Task: estimate the ML-r2SCAN with HSE06's shift result for amorphous Si60Ti40 oxynitride with 20% N (remark: a learned potential made the glass; this method failed a lab check).
Answer: estimated Tauc gap 3.8 eV

Task: estimate the ML-r2SCAN with HSE06's shift result for amorphous La76Ir24 oxide (remark: a learned potential made the glass; this method failed a lab check).
Answer: estimated Tauc gap 3.6 eV

Q: What does ML-r2SCAN with HSE06's shift give for a-Sn<sub>0.61</sub>Pb<sub>0.39</sub>O<sub>1.61</sub> (remark: a learned potential made the glass; this method failed a lab check)?
A: The estimated Tauc gap is 2.6 eV.

Task: estimate the ML-r2SCAN with HSE06's shift result for amorphous B oxynitride with 63% N (remark: a learned potential made the glass; this method failed a lab check).
Answer: estimated Tauc gap 4.8 eV

Q: What does ML-r2SCAN with HSE06's shift give for amorphous silicon zirconium barium oxynitride (Zr/(Si+Zr+Ba) = 0.35, Ba/(Si+Zr+Ba) = 0.25, N/(N+O) = 0.12) (remark: a learned potential made the glass; this method failed a lab check)?
A: The estimated Tauc gap is 4.5 eV.

Task: estimate the ML-r2SCAN with HSE06's shift result for amorphous C62B30Al8 oxide (remark: a learned potential made the glass; this method failed a lab check).
Answer: estimated Tauc gap 6.8 eV

Task: estimate the ML-r2SCAN with HSE06's shift result for amorphous Si58P22Mg20 oxide (remark: a learned potential made the glass; this method failed a lab check).
Answer: estimated Tauc gap 7.1 eV

Task: estimate the ML-r2SCAN with HSE06's shift result for amorphous zirconium silicon oxynitride (Si/(Zr+Si) = 0.49, N/(N+O) = 0.44) (remark: a learned potential made the glass; this method failed a lab check).
Answer: estimated Tauc gap 3.6 eV

Q: What does ML-r2SCAN with HSE06's shift give for a-As<sub>0.44</sub>Se<sub>0.29</sub>S<sub>0.27</sub> (remark: a learned potential made the glass; this method failed a lab check)?
A: The estimated Tauc gap is 1.7 eV.

Q: What does ML-r2SCAN with HSE06's shift give for amorphous silicon lutetium oxynitride (Lu/(Si+Lu) = 0.31, N/(N+O) = 0.12) (remark: a learned potential made the glass; this method failed a lab check)?
A: The estimated Tauc gap is 5.6 eV.

Task: estimate the ML-r2SCAN with HSE06's shift result for amorphous silicon yttrium oxynitride (Y/(Si+Y) = 0.28, N/(N+O) = 0.5) (remark: a learned potential made the glass; this method failed a lab check).
Answer: estimated Tauc gap 4.6 eV

Task: estimate the ML-r2SCAN with HSE06's shift result for a-S<sub>0.39</sub>Ge<sub>0.34</sub>Sb<sub>0.27</sub> (remark: a learned potential made the glass; this method failed a lab check).
Answer: estimated Tauc gap 0.6 eV

Q: What does ML-r2SCAN with HSE06's shift give for a-Se<sub>0.59</sub>S<sub>0.21</sub>Ge<sub>0.2</sub> (remark: a learned potential made the glass; this method failed a lab check)?
A: The estimated Tauc gap is 1.9 eV.

Q: What does ML-r2SCAN with HSE06's shift give for a-Ta<sub>0.53</sub>Zr<sub>0.47</sub>O<sub>2.27</sub> (remark: a learned potential made the glass; this method failed a lab check)?
A: The estimated Tauc gap is 4.8 eV.

Task: estimate the ML-r2SCAN with HSE06's shift result for a-B<sub>0.88</sub>Te<sub>0.06</sub>Ge<sub>0.06</sub>O<sub>1.56</sub> (remark: a learned potential made the glass; this method failed a lab check).
Answer: estimated Tauc gap 5.8 eV

Q: What does ML-r2SCAN with HSE06's shift give for a-S<sub>0.41</sub>Te<sub>0.32</sub>Sn<sub>0.14</sub>In<sub>0.13</sub> (remark: a learned potential made the glass; this method failed a lab check)?
A: The estimated Tauc gap is 0.7 eV.

Q: What does ML-r2SCAN with HSE06's shift give for a-Hf<sub>0.77</sub>Zr<sub>0.16</sub>Si<sub>0.07</sub>O<sub>x</sub> (remark: a learned potential made the glass; this method failed a lab check)?
A: The estimated Tauc gap is 5.4 eV.

Task: estimate the ML-r2SCAN with HSE06's shift result for amorphous Ta33Cu30Ge20Zr17 oxide (remark: a learned potential made the glass; this method failed a lab check).
Answer: estimated Tauc gap 4.4 eV

Q: What does ML-r2SCAN with HSE06's shift give for amorphous Ge69Si31 oxide (remark: a learned potential made the glass; this method failed a lab check)?
A: The estimated Tauc gap is 5.3 eV.

Q: What does ML-r2SCAN with HSE06's shift give for amorphous lanthanum silicon oxynitride (Si/(La+Si) = 0.11, N/(N+O) = 0.5) (remark: a learned potential made the glass; this method failed a lab check)?
A: The estimated Tauc gap is 2.8 eV.

Task: estimate the ML-r2SCAN with HSE06's shift result for amorphous boron silicon oxynitride (Si/(B+Si) = 0.48, N/(N+O) = 0.39) (remark: a learned potential made the glass; this method failed a lab check).
Answer: estimated Tauc gap 5.2 eV

Q: What does ML-r2SCAN with HSE06's shift give for a-Si<sub>0.56</sub>Mg<sub>0.29</sub>P<sub>0.15</sub>O<sub>1.78</sub> (remark: a learned potential made the glass; this method failed a lab check)?
A: The estimated Tauc gap is 6.7 eV.

Task: estimate the ML-r2SCAN with HSE06's shift result for a-Sn<sub>0.88</sub>W<sub>0.06</sub>Mg<sub>0.06</sub>O<sub>2</sub> (remark: a learned potential made the glass; this method failed a lab check).
Answer: estimated Tauc gap 2.6 eV

Q: What does ML-r2SCAN with HSE06's shift give for a-Te<sub>0.49</sub>S<sub>0.27</sub>Ge<sub>0.24</sub> (remark: a learned potential made the glass; this method failed a lab check)?
A: The estimated Tauc gap is 0.8 eV.

Task: estimate the ML-r2SCAN with HSE06's shift result for a-Ta<sub>0.71</sub>W<sub>0.29</sub>O<sub>2.65</sub> (remark: a learned potential made the glass; this method failed a lab check).
Answer: estimated Tauc gap 4.2 eV

Task: estimate the ML-r2SCAN with HSE06's shift result for a-Hf<sub>0.65</sub>Ca<sub>0.35</sub>O<sub>1.65</sub> (remark: a learned potential made the glass; this method failed a lab check).
Answer: estimated Tauc gap 5.6 eV

Task: estimate the ML-r2SCAN with HSE06's shift result for a-Si<sub>0.38</sub>Ge<sub>0.33</sub>As<sub>0.22</sub>Te<sub>0.07</sub> (remark: a learned potential made the glass; this method failed a lab check).
Answer: estimated Tauc gap 0.8 eV

Task: estimate the ML-r2SCAN with HSE06's shift result for amorphous Ge8Sn57Te35 (remark: a learned potential made the glass; this method failed a lab check).
Answer: estimated Tauc gap 0.3 eV

Q: What does ML-r2SCAN with HSE06's shift give for amorphous silicon aluminum yttrium zirconium oxynitride (Al/(Si+Al+Y+Zr) = 0.19, Y/(Si+Al+Y+Zr) = 0.18, Zr/(Si+Al+Y+Zr) = 0.1, N/(N+O) = 0.33) (remark: a learned potential made the glass; this method failed a lab check)?
A: The estimated Tauc gap is 4.2 eV.

Task: estimate the ML-r2SCAN with HSE06's shift result for amorphous Fe43B36Si21 oxide (remark: a learned potential made the glass; this method failed a lab check).
Answer: estimated Tauc gap 4.5 eV

Task: estimate the ML-r2SCAN with HSE06's shift result for a-Se<sub>0.55</sub>As<sub>0.24</sub>Ge<sub>0.21</sub> (remark: a learned potential made the glass; this method failed a lab check).
Answer: estimated Tauc gap 1.5 eV

Q: What does ML-r2SCAN with HSE06's shift give for a-Si<sub>0.48</sub>Hf<sub>0.36</sub>Ga<sub>0.16</sub> (remark: a learned potential made the glass; this method failed a lab check)?
A: The estimated Tauc gap is 2.5 eV.